Machine-learning estimates, not calculations

With ML-estimated r²SCAN+rVV10, we obtain for I4/mcm CoSn2(110) on Cmcm CaAg(111) a work of separation of 1.95 J/m².